Neural-network predictions for real and hypothetical materials

[ML-r2SCAN] ScTiAl4Sn2 (P4/mmm, tetragonal): shear modulus of elasticity = 56 GPa